# Estimates from a network trained on simulations for known or invented materials (not simulated directly)

ML-r²SCAN run on La2Ni2Ag4Sn2Au in P-6m2 finished: 700–1350 nm absorption cross section per volume of a sphere in water in the small-particle limit = 6.3 μm²/μm³
ML-r²SCAN run on rhombohedral Y₈As₃CSe₄ in R3̄m, #166 finished: 700–1350 nm absorption cross section per volume of a sphere in water in the small-particle limit = 20 μm²/μm³
ML-r²SCAN run on cubic LuFePtIn in F4̄3m, #216 finished: 700–1350 nm absorption cross section per volume of a sphere in water in the small-particle limit = 5.8 μm²/μm³
ML-r²SCAN run on TiHfCu10 in Pmmm finished: 700–1350 nm absorption cross section per volume of a sphere in water in the small-particle limit = 4.4 μm²/μm³
ML-r²SCAN run on triclinic ZrFe₅Co₂BIrRu in P1̄, #2 finished: 700–1350 nm absorption cross section per volume of a sphere in water in the small-particle limit = 4.0 μm²/μm³
ML-r²SCAN run on NiGa2 in I4/mmm finished: 700–1350 nm absorption cross section per volume of a sphere in water in the small-particle limit = 5.7 μm²/μm³
ML-r²SCAN run on Mg2ZnGa3PdAu3 in P-42m finished: 700–1350 nm absorption cross section per volume of a sphere in water in the small-particle limit = 2.6 μm²/μm³
ML-r²SCAN run on cubic Y₃Mg₇Al₃In₄Co in F4̄3m, #216 finished: 700–1350 nm absorption cross section per volume of a sphere in water in the small-particle limit = 4.1 μm²/μm³
ML-r²SCAN run on orthorhombic Hf₄Ta₂Mo₄Ir₃W in Cmm2, #35 finished: 700–1350 nm absorption cross section per volume of a sphere in water in the small-particle limit = 3.7 μm²/μm³
ML-r²SCAN run on BaNiGe2 in Cmcm finished: 700–1350 nm absorption cross section per volume of a sphere in water in the small-particle limit = 8.4 μm²/μm³
ML-r²SCAN run on triclinic CaLa₆Zn₈Ir₄ in P1, #1 finished: 700–1350 nm absorption cross section per volume of a sphere in water in the small-particle limit = 5.5 μm²/μm³
ML-r²SCAN run on cubic LaMgPd₄ in F4̄3m, #216 finished: 700–1350 nm absorption cross section per volume of a sphere in water in the small-particle limit = 5.3 μm²/μm³
ML-r²SCAN run on CuAgZnMg in P4mm finished: 700–1350 nm absorption cross section per volume of a sphere in water in the small-particle limit = 1.1 μm²/μm³
ML-r²SCAN run on orthorhombic TiMo in Pmmn, #59 finished: 700–1350 nm absorption cross section per volume of a sphere in water in the small-particle limit = 3.7 μm²/μm³
ML-r²SCAN run on tetragonal Hf₄NbZn₅ in P4/mmm, #123 finished: 700–1350 nm absorption cross section per volume of a sphere in water in the small-particle limit = 4.0 μm²/μm³
ML-r²SCAN run on monoclinic Ti₅WC₆ in C2/m, #12 finished: 700–1350 nm absorption cross section per volume of a sphere in water in the small-particle limit = 9 μm²/μm³